Estimated by a model fitted to DFT

estimated HSE06 run on polar orthorhombic HfO₂ [Pca2₁], defect pair of hafnium-site rhenium and the copper interstitial (remark: shallow levels aren't counted) finished: transition level (−5/−4) above E_v = 5.9 eV
surrogate HSE06 run on alpha-Al₂O₃ [R3̄c], defect pair of aluminum-site cadmium and the fluorine interstitial (remark: shallow levels aren't counted) finished: double donor level (+1/+2) above E_v = 0.14 eV
ML-predicted HSE06 run on zircon (O₄SiZr), defect pair of silicon-site germanium and silicon-site zinc (remark: shallow levels aren't counted) finished: double donor level (+1/+2) above E_v = 0.06 eV
surrogate HSE06 run on hexagonal GaN, defect pair of gallium-site hafnium and the beryllium interstitial (remark: shallow levels aren't counted) finished: transition level (+1/+3) above E_v = 2.84 eV
surrogate HSE06 run on ordered Hf₀.₅Zr₀.₅O₂ [Pc], defect pair of zirconium-site potassium and zirconium-site silicon, alloy with ordered site occupancy (remark: shallow levels aren't counted) finished: transition level (−3/−1) above E_v = 2.04 eV
surrogate HSE06 run on sinoite (N₂OSi₂), defect pair of silicon-site aluminum and silicon-site indium (remark: shallow levels aren't counted) finished: donor level (0/+1) above E_v = 0.17 eV
ML-predicted HSE06 run on monoclinic Ga₂O₃, defect pair of gallium-site calcium and the copper interstitial (remark: shallow levels aren't counted) finished: donor level (0/+1) above E_v = 2.28 eV
ML-HSE06 run on β-Si3N4 [P63/m], As on N's site next to interstitial N (remark: shallow levels aren't counted) finished: double donor level (+1/+2) above E_v = 0.88 eV